These calculated values have been blurred a little, so none is exact

With approximate HSE06, we obtain for Cl on the O site paired with Si replacing a Ga atom in beta-Ga2O3 a complex binding energy with E_F at mid-gap of -1.23 eV.